Rough figures, taken from calculations and perturbed at random

- GeO2 (P3121), Ga migration by the interstitial mechanism, α-quartz, charge +1: approximate DFT (r2SCAN) (remark: The lowest form's or the saddle's largest moves, in the smaller cell and then in HSE06, add up to over 0.8 Å, so HSE06's value is less sure) migration energy (E_m) parallel to [0 0 1] 0.72 eV
- rocksalt MgO, O-vacancy-assisted migration of O-site C, neutral, unpaired electrons: 2: approximate DFT (r2SCAN) (remark: If the spin changes on the way, to 0 unpaired electrons, the barrier in r2SCAN could be as low as 3.45 eV; If the spin changes on the way, to 0 unpaired electrons, the barrier in HSE06 could be as low as 3.22 eV) 3D migration barrier 4.01 eV
- BN (P63/mmc), Sn migration by the interstitial mechanism, hexagonal, charge +2: approximate DFT (r2SCAN) migration energy in the (0 0 1) plane 0.51 eV
- zincblende GaAs, Cr diffusing interstitially, +1 charge state, unpaired electrons: 5: approximate DFT (r2SCAN) 3D migration barrier 0.59 eV